Neural-network predictions (not simulated directly).

Calculations on Nb2In2CaO9(105) (I4/mmm) with ML-r²SCAN yield an ionization potential (IP) of 6.7 eV.

Calculations on Ba4CeHfAg4S10 (C2/c) with ML-HSE06 yield an estimated E_gap of 1.3 eV.

With ML-r2SCAN+rVV10, we obtain for monolayer SnS2 on Al(111) an unrelaxed work of adhesion of 6.7 J m-2.

Calculations on Li4Ge3(001) (Imma) with ML-r²SCAN yield a work function of 3.4 eV.

Calculations on ordered AuS0.75Te0.25 (Pm) with ML-PBEsol yield a room-temperature resistivity of 51 micro-ohm cm.

Calculations on cubic CaF2(111) on a tetragonal InGaP2(112) [zincblende (110)] substrate, lattice match 3 with ML-r2SCAN+rVV10 with HSE06 band edges yield an Ev(film) - Ev(substrate) of -5.3 eV.

Calculations on Sr5Ta4O15 (P2) with ML-r²SCAN yield a shear modulus of 70 GPa.

With ML-r2SCAN+U and HSE06, we obtain for Cr3CoBi4O12 (P-1) a total (electronic + ionic) dielectric constant of 49.

With ML-HSE06+SOC, we obtain for the SiGe (Ge content 87.5%)/InGaP (In content 37.5%) heterojunction on a (110) GaAs substrate (remark: this method failed a lab check) an Ev(first layer) - Ev(second layer) of 0.9 eV.

Calculations on the N_{O} defect in silver indium oxide (R-3m) with ML-HSE06 (remark: further charges may be stable) yield a (0/−) acceptor level above the valence band of 0.8 eV.

With ML-r2SCAN+rVV10, we obtain for yttrium antimonide (F-43m) (at 300 K) an isotope-pure lattice thermal conductivity (LTC) of 5 W/m-K.

Calculations on the GaSb(001)–VPd3 interface with ML-r²SCAN yield an interface energy E_int of -0.1 J m-2.

With ML-r2SCAN+rVV10 with HSE06 band edges, we obtain for the rhombohedral Sb(0001)/tetragonal PbBrF(001) interface (remark: this method failed a lab check) a φBn of 0.2 eV.

Calculations on GaInNa6P4O16 (P2_1/c) with ML-r2SCAN0 yield a formation energy of -2.4 eV/atom.

Calculations on monolayer InSe on ZrSiTe with ML-r2SCAN+rVV10 yield an unrelaxed work of adhesion of 0.3 J m-2.

Calculations on LiCd2P2O8 (I4cm) with ML-r²SCAN yield a shear modulus of 21 GPa.

Calculations on amorphous Ti65La19Nb16 oxide with ML-r2SCAN+rVV10 (remark: a learned potential made the glass) yield a Young's modulus of 106 GPa.

Calculations on Ir2BeS4 (Pnma) with ML-r²SCAN yield a shear modulus of 78 GPa.

With ML-r2SCAN and r2SCAN+rVV10, we obtain for Sb4TeSeS4 (R3m) a total (electronic + ionic) dielectric constant of 164.

With an ML model of the study of a defect (r2SCAN+rVV10, against HSE06's band edges), we obtain for the H_{i} defect in GaAsSe (Pnma) (remark: further charges may be stable) a defect formation energy at mid-gap under the most favorable growth conditions of 1.5 eV.

Calculations on the neutral V_{O} defect in ZrNa2Si2O7 (P-1) (O-rich) with ML-r²SCAN yield an energy of formation of 5.9 eV.

Calculations on Cd3Pt in contact with amorphous ZrO2 with ML-r²SCAN (remark: a learned potential made the glass; this method failed a lab check) yield an effective work function of the metal on the dielectric of 4.0 eV.

Calculations on the Ag_Th–Th_Ag double antisite in Ag2ThP2 (P-3m1) (charge: 0) with ML-r²SCAN yield a formation energy of a close antisite pair of 2.9 eV.

Calculations on the neutral V_{Pt} defect in PtSrGe2 (Immm) (Pt-rich) with ML-r²SCAN yield an energy of formation of 2.7 eV.